Surrogate-model predictions

* Heusler Co2MnGe(100) grown on cubic LaPt2(100): ML-predicted r2SCAN+rVV10 separation work 3.6 J/m²
* hcp Os(0001) grown on orthorhombic RuB2(001): ML-predicted r2SCAN+rVV10 separation work 4.3 J/m²